Surrogate-model predictions

We ran ML-HSE on a vanadium substitutional neighboring the chromium interstitial in diamond-cubic germanium and found that its binding energy (positive if they attract) (Fermi level at the valence band's top) is 0.57 eV.
When the Mg_Si-Feᵢ complex in 4H-silicon carbide is calculated with ML-HSE (remark: shallow levels aren't counted), the transition level above valence band (+2/+1) is 0.03 eV.
We ran surrogate r²SCAN on Si migration by the interstitial mechanism in LaAlO3 (space group R-3c) (rhombohedral, charge +4) and found that its migration barrier is 2.24 eV.
When Al migration by the interstitial mechanism in Cu2O (space group Pn-3m) (cuprite, charge +3) is calculated with estimated r²SCAN, the migration barrier is 0.87 eV.
When Mg on Sn's site next to Sc on Sn's site in α-SnO (space group P4/nmm) is calculated with estimated HSE, the binding energy (positive if they attract) (between neutral defects) is 0.27 eV.
We ran ML-estimated r²SCAN on interstitial tin (Snᵢ) diffusion in θ-aluminum oxide (space group C2/m) (charge state +2) and found that its migration barrier is 1.12 eV.
We ran ML-estimated r²SCAN on Ta migration by the interstitial mechanism in In2O3 (space group Ia-3) (bixbyite, charge +3) and found that its migration barrier is 1.89 eV.
We ran ML-predicted r²SCAN on interstitial molybdenum (Moᵢ) diffusion in zinc-blende gallium phosphide (space group F4̄3m) (charge state +3) and found that its migration barrier is 1.84 eV.